Compound	Symmetry	Theory	Bulk modulus [GPa]
ZrRhAu2	I4/mmm	ML-r²SCAN	188
In₈SnAs₃O₄	R-3m	ML-r²SCAN+rVV10	67
Y₂HfAl₂VCoSn₂	I4/mmm	ML-r²SCAN	90
Co3Ni2Bi12PdPt4	P2/c	ML-r²SCAN	94
Ge₃PSe₁₂S₄	R3m	ML-r²SCAN+rVV10	19
LiTl₄F₅	P-1	ML-r²SCAN+rVV10	24
Rb₃NaU₂Se₆	C2/m	ML-r²SCAN	30
Mn₃Co₄Al	P4/mbm	ML-r²SCAN	191
Ba₆Al₈Ir₇	P-3m1	ML-r²SCAN+rVV10	53
Hg₁₂O₁₇	P-1	ML-r²SCAN	50
Ag₂SbNbO₆	R3	ML-r²SCAN	113
Ag₃DyNb₂O₈	P-3m1	ML-r²SCAN	75